Estimates for ideal, clean interfaces

| compound | functional | remark | W_sep [J/m^2] |
|---|---|---|---|
| Zr3Ge(100) (P4_2/n)/VTc(100) (Pm-3m) | ML-r²SCAN+rVV10 | - | 4.81 |
| Fe3Al(110) (Fm-3m)/RbTmS2(10-14) (R-3m) | ML-r²SCAN+rVV10 | this method failed a lab check: work of separation | 1.42 |
| Sr2Ru3O10(10-1) (C2/m)/Cu2ZnSnSe4(001) (I-4) | ML-r²SCAN+rVV10 | this method failed a lab check: work of separation | 1.12 |
| Sr4As2O(001) (I4/mmm)/Pb3O4(100) (Pbam) | ML-r²SCAN+rVV10 | - | 1.15 |
| LaPt2(110) (Fd-3m)/MoO3(100) (Pnma) | ML-r²SCAN+rVV10 | this method failed a lab check: work of separation | 2.8 |
| I4/mcm TiSb2(112) on Fm-3m NiSi2(110) | ML-r²SCAN+rVV10 | - | 1.47 |
| HfSi(210) (Pnma)/TiAlN2(001) (P4/mmm) [rock salt (100)] | ML-r²SCAN+rVV10 | - | 2.17 |
| Co2Si-type Ni2Si(101)–Sr(001) interface | ML-r²SCAN+rVV10 | this method has passed no lab check, and failed one on pairs that react | 2.1 |
| NbTe2(10-1) (C2/m)/SiO2(10-10) (P3_221) | ML-r²SCAN+rVV10 | this method failed a lab check: work of separation | 1.02 |
| Fm-3m Ca(110) on Pnma NaMgF3(001) | ML-r²SCAN+rVV10 | this method failed a lab check: work of separation | 0.73 |
| La(111) (Fm-3m)/Ga2O3(0001) (R-3c) | ML-r²SCAN+rVV10 | this method failed a lab check: work of separation | 2.6 |
| Pnma ZrPtGe(101) on P4/mmm SrNb4O6(001) | ML-r²SCAN+rVV10 | - | 1.54 |